* hexagonal LiSn3 (P-62m): ML-r2SCAN plasma frequency 7.77 eV
* monoclinic O9Ta2Zn4 (P21), point defect Br_O: ML-HSE06 (remark: further charges may be stable) transition level above valence band (+1/0) 4.35 eV
* tetragonal HfIrPdZn (I-4m2): ML-r2SCAN formation energy -0.78 eV/atom
* C (111) (diamond type)–Re (0001) interface: ML-r2SCAN+rVV10 (remark: this method failed a lab check) work of separation 2.63 J/m²
* Ru solute in Ta at 400 K: ML-r2SCAN free energy of segregation to grain boundaries -0.47 eV
* B-ended CuAl2-type W2B (001)–Na (110) interface: ML-r2SCAN+rVV10 (remark: this method failed a lab check) work of separation 1.53 J/m²
* orthorhombic Au2Ca2Ni (Cmce), (100) surface: ML-PBEsol surface energy 0.92 J/m2
* hexagonal Cd2Sb2Se3 (P-6m2): ML-r2SCAN estimated band gap 0.00 eV
* orthorhombic Al3Sr4Zn (Pmm2): ML-r2SCAN shear modulus 16.0 GPa
* LiCuCdSiSe4 (I-4), Li vacancy: ML-DD-RSH-CAM (remark: further charges may be stable) transition level above valence band (0/-1) 0.38 eV
* tetragonal GaSc2Tl (P4/mmm): ML-r2SCAN plasma frequency 3.99 eV
* Ni3Te4As2Pd9 (I4mm): ML-r2SCAN estimated band gap 0.00 eV
* rhombohedral AgSn3Te4Y8 (R-3m): ML-r2SCAN+rVV10 plasma frequency 2.37 eV
* monoclinic CGeHg2Y (C2/m): ML-r2SCAN bulk modulus 65 GPa
* tetragonal In4Se3Te3Zr (I4/mmm): ML-HSE06 estimated band gap 0.00 eV
* triclinic Be4Co3LuSmW3 (P1): ML-r2SCAN plasma frequency 2.30 eV